Machine-learning estimates, not calculations

C-ended Ti3AlC(001) covered by Sr(001)
functional: surrogate r²SCAN+rVV10
remark: this method has passed no lab check, and failed one on pairs that react
reversible work per unit area to separate the interface into two free surfaces: 1.44 J/m^2

I4/mmm Y2BiO2(001) on P-3m1 ZrSe2(0001)
functional: surrogate r²SCAN+rVV10
remark: this method failed a lab check: work of separation
work per unit area to separate the interface into two free surfaces: 2.11 J/m^2